Surrogate-model predictions

| crystal | symmetry | case | theory | remark | result |
|---|---|---|---|---|---|
| 4H-SiC | P63mc | extra Be atom between lattice sites and substitutional Ti on the Si site on neighbouring sites | surrogate HSE06 | shallow levels aren't counted | 0/-1 level relative to the VBM 2.84 eV |
| alpha-GaN | - | Si on the Ga site paired with W at a Ga site | surrogate HSE06 | shallow levels aren't counted | ε(+3/+2) above the valence band maximum 1.42 eV |
| monoclinic HfO2 | - | complex of Ca on the Hf sublattice and the Mn_i defect at nearest-neighbour separation | ML-HSE06 | shallow levels aren't counted | +1/0 level relative to the VBM 2.54 eV |
| α-Al2O3 | - | nearest-neighbour pair of Sr substituting for Al and Si occupying one Al site | ML-predicted HSE06 | shallow levels aren't counted | ε(0/-2) − E_V 7.34 eV |